Calculated results with some random noise added

With approximate DFT-HSE06, we obtain for Nb on Hf's site next to interstitial O in monoclinic HfO2 (P21/c) (remark: Nb_Hf–O_i(+1) is lower with its parts further apart) a (1+/1-) charge transition level above the VBM of 1.93 eV. Calculations on Bi on Si's site next to a vacancy of Si in diamond cubic Si (Fd-3m) with approximate DFT-HSE06 (remark: at or just beyond a band edge in HSE06) yield a (1-/2-) charge transition level above the VBM of 1.09 eV. Calculations on Si_Hf–La_Hf in HZO (HfZrO₄) (Pc) (an ordered alloy) with approximate DFT-HSE06 (remark: the host may rearrange around La_Hf–Si_Hf(+1); the host may rearrange around La_Hf–Si_Hf(+2)) yield a (2+/1+) charge transition level above the VBM of 0.81 eV. With approximate DFT-HSE06, we obtain for Ge on Ga's site next to a vacancy of Ga in wurtzite GaN (P63mc) a (1-/2-) charge transition level above the VBM of 1.65 eV.